Neither calculated nor measured, every value below is a machine-learned model's estimate of what the named method would find. Some random noise has been added.

Note that the ML-predicted HSE06 binding energy (positive if they attract) (between neutral defects) for an interstitial fluorine atom paired with an interstitial copper atom in alpha-Al$_{2}$O$_{3}$ (R-3c) is 5.3 eV.
In the ML-predicted HSE06 description of a single Cl interstitial added to the SnV complex in diamond cubic Si (Fd-3m), the interstitial trapping energy (energy before capture minus energy after, neutral charge states throughout) is 2.9 eV.
For a nearest-neighbor Alᵢ–Oᵢ pair in zircon-type hafnium orthosilicate, the binding energy (positive if they attract) (between neutral defects) expected from ML-predicted HSE06 is 5.5 eV.
In this work, the relaxed adhesion energy (work per area to split the interface, minimized over which surface keeps the impurity) for Au (111)/WO<sub>3</sub> (001) with 1.0e15 H atoms per square centimetre between film and substrate (remark: this method failed a lab check: a work of adhesion's change between two substrates) at the ML-predicted r2SCAN+rVV10 level is 0.17 J/m^2.
Within the ML-predicted r2SCAN approximation, the segregation energy for one Zn atom in an interstitial position at the Si (001) face beneath a layer of Yb (fcc) (remark: an idealized interface) takes the value -2.9 eV.
ML-predicted HSE06 binding energy of the complex (neutral pair from neutral constituents, isolated defects minus complex) for a Pt–Be defect pair (PtSi–BeGe) in zinc blende Si0.5Ge0.5 (F-43m, an ordered alloy): 0.9 eV.
With ML-predicted HSE06, the pairing energy for neutral pair from neutral constituents (positive = bound) for the La_Ga–Pt_i center in cubic gallium arsenide is 1.6 eV.
We report the ML-predicted HSE06 pair binding energy (neutral defects, positive if bound) for Zn on Ge's site next to interstitial Ru in diamond-cubic Ge (Fd-3m) as 1.7 eV.
Our ML-predicted r2SCAN estimate of the segregation energy (energy change on moving the dopant from inside the semiconductor to its most stable interface site) for the F interstitial in the interfacial region of CoSi<sub>2</sub>/Ge (001) (remark: an idealized interface) is about -1.5 eV.
ML-predicted r2SCAN | a single Ta interstitial at the buried interface of ScSb (relaxed from COD 1527139)-covered Si (001) (remark: an idealized interface) | bulk-to-interface transfer energy (dopant energy at the best interface site minus that in the semiconductor) | -1.91 eV
The ML-predicted r2SCAN prediction for the work of separation (relaxed, with the impurity staying on whichever surface gives the lower energy) of Sr (111) on V<sub>2</sub>C (111) with 6.0e14 S atoms per square centimetre trapped beneath the film (remark: not checked against measurements) is 1.38 J/m^2.
The attachment energy (one extra neutral interstitial joining a neutral cluster, positive if bound) obtained with ML-predicted HSE06 for C at an interstitial site added to a vacancy decorated with one Ga on adjacent substitutional sites in germanium is about 5.0 eV.
The ML-predicted HSE06 functional places the association energy (> 0 is attractive) for neutral defects for Ba on Si's site next to Na on Ge's site in zinc-blende SiGe (F-43m, an ordered alloy) at 3.21 eV.
System: an interstitial H atom in the interfacial region of PtGa<sub>2</sub>/Ge (111) (remark: an idealized interface); functional: ML-predicted r2SCAN; energy of segregation (dopant at the optimal interface site minus dopant in the semiconductor): -1.36 eV.
Result for a defect pair of substitutional Pd and substitutional Cu (PdSi–CuSi) in diamond cubic silicon, ML-predicted HSE06 level, binding energy of the complex for neutral pair from neutral constituents (positive means attraction): 0.78 eV.
We report the ML-predicted r2SCAN+rVV10 relaxed work of separation for the Ir (111)/La<sub>2</sub>O<sub>3</sub> (0001) interface after the addition of B at a coverage of 0.44 ML (remark: this method failed a lab check: a work of adhesion's change between two substrates) as about 2.4 J/m^2.
Applied to the Al_i defect at the interface that SiGe (001) forms with Ni<sub>2</sub>Si (remark: an idealized interface), ML-predicted r2SCAN gives the segregation energy (minimum dopant energy over interface sites minus its energy within the semiconductor) as about -3.4 eV.
When interstitial B at the interface that Si (001) forms with a-Ta<sub>0.9</sub>Nb<sub>0.1</sub>O<sub>2.5</sub> (remark: an idealized interface; a learned potential made the glass) is treated with ML-predicted r2SCAN, the dopant segregation energy (positive if the dopant prefers the semiconductor interior to every interface site) is about -2.6 eV.
